Machine-learning estimates, not calculations

the cubic ThRh3(111)/tetragonal Rb2HgO2(001) interface was studied in ML-r²SCAN+rVV10 (remark: this method failed a lab check: work of separation), where its work of interfacial separation equals 0.8 J/m2.

the orthorhombic Sr2Ta2O7(010)/cubic OsSi(110) interface was studied in ML-r²SCAN+rVV10, where its work of interfacial separation equals 0.9 J/m2.

Sc(0001) on ReB2(10−10) (rhenium diboride structure) was studied in ML-r²SCAN+rVV10 (remark: this method has passed no lab check, and failed one on pairs that react), where its work of separation (WoS) equals 5 J/m2.

the hexagonal TaSi2(10-10)/orthorhombic TaB(010) interface was studied in ML-r²SCAN+rVV10, where its work of interfacial separation equals 4.7 J/m2.

the Ca(111)–wurtzite-structured GaN(11−20) interface was studied in ML-r²SCAN+rVV10 (remark: this method failed its lab check), where its work of separation (WoS) equals 2.1 J/m2.

Within ML-r²SCAN+rVV10, the cubic LaCd(110)/hexagonal Ti2AlC(0001) interface is found to have a work of interfacial separation of 2.8 J/m2.

Within ML-r²SCAN+rVV10, the hexagonal YGa2(0001)/cubic Li(100) interface is found to have a work of interfacial separation of 2.2 J/m2.

Within ML-r²SCAN+rVV10, Fm-3m Al(100) on Fm-3m Ar(100) (remark: this method failed a lab check: work of separation) is found to have a work of interfacial separation of 0.2 J/m2.

Within ML-r²SCAN+rVV10, P21/m Pt6Si5(001) on Im-3m Mo(110) is found to have a work of interfacial separation of 4.4 J/m2.

Within ML-r²SCAN+rVV10, the cubic RhSi(110)/hexagonal YbSi2(11-21) interface is found to have a work of interfacial separation of 2.4 J/m2.

Within ML-r²SCAN+rVV10, the rhombohedral LaCuO3(01-12)/monoclinic Pd7Se2(10-1) interface is found to have a work of interfacial separation of 2.1 J/m2.

I-42d CuInS2(110) on Cmce BaB2Se6(001) was studied in ML-r²SCAN+rVV10, where its work of interfacial separation equals 0.3 J/m2.

Within ML-r²SCAN+rVV10, the rhombohedral SrSn2As2(0001)/tetragonal Sn(101) interface is found to have a work of interfacial separation of 0.6 J/m2.

Within ML-r²SCAN+rVV10, the cubic ScSe(100)/cubic NdMg2(100) interface is found to have a work of interfacial separation of 1.2 J/m2.

Within ML-r²SCAN+rVV10, the tetragonal Ba2ZrO4(001)/orthorhombic Cs2S(001) interface is found to have a work of interfacial separation of 0.4 J/m2.

Within ML-r²SCAN+rVV10, the orthorhombic Ti2Se(110)/cubic Ir(110) interface is found to have a work of interfacial separation of 5.5 J/m2.

the hexagonal YCu5(10-10)/cubic Na2Se(111) interface was studied in ML-r²SCAN+rVV10 (remark: this method failed a lab check: work of separation), where its work of interfacial separation equals 0.7 J/m2.

Within ML-r²SCAN+rVV10, the cubic ZrW2(100)/orthorhombic CaSnO3(100) interface (remark: this method failed a lab check: work of separation) is found to have a work of interfacial separation of 3.3 J/m2.

Within ML-r²SCAN+rVV10, Pmmn Ag3Sn(100) on Pm-3n V3Ge(111) is found to have a work of interfacial separation of 2.7 J/m2.

the trigonal TiSe2(0001)/orthorhombic Zn2SnO4(101) [spinel (111)] interface was studied in ML-r²SCAN+rVV10 (remark: this method failed a lab check: work of separation), where its work of interfacial separation equals 0.6 J/m2.

the cubic Nb(100)/tetragonal Ba2ZrO4(001) interface was studied in ML-r²SCAN+rVV10 (remark: this method failed a lab check: work of separation), where its work of interfacial separation equals 1.3 J/m2.

the Mg(0001)–CrB-structured YSi(111) interface was studied in ML-r²SCAN+rVV10 (remark: this method has passed no lab check, and failed one on pairs that react), where its work of separation (WoS) equals 1.4 J/m2.

Within ML-r²SCAN+rVV10, P21/m Pt6Si5(001) on P63mc AlN(0001)B (remark: this method failed a lab check: work of separation) is found to have a work of interfacial separation of 2.5 J/m2.

the cubic YZn(100)/orthorhombic Ag3Sn(100) interface was studied in ML-r²SCAN+rVV10, where its work of interfacial separation equals 2.3 J/m2.